{"formula": "Ti3Hg4B4", "sg": "P-3m1", "xc": "ML-r²SCAN+rVV10", "shear elastic modulus [GPa]": 53}
{"formula": "Ni2Ru", "sg": "Cmcm", "xc": "ML-r2SCAN", "shear elastic modulus [GPa]": 109}
{"formula": "KTlEr4Ta2W4O24", "sg": "P-1", "xc": "ML-r2SCAN", "shear elastic modulus [GPa]": 33}
{"formula": "TmMoO₄F", "sg": "P2₁/c, No. 14", "xc": "ML-r²SCAN+rVV10", "shear elastic modulus [GPa]": 46}
{"formula": "La₇MnAl₄Si₂₁Pd₄₂", "sg": "R3m, No. 160", "xc": "ML-r2SCAN", "shear elastic modulus [GPa]": 51}
{"formula": "Zr₅Co₄OsC₅H₅", "sg": "P4₂/m, No. 84", "xc": "ML-r2SCAN", "shear elastic modulus [GPa]": 113}
{"formula": "GdY2AlBPt", "sg": "Pbca", "xc": "ML-r2SCAN", "shear elastic modulus [GPa]": 41}
{"formula": "La₄YRuN₄O₄", "sg": "Pm, No. 6", "xc": "ML-r²SCAN+rVV10", "shear elastic modulus [GPa]": 58}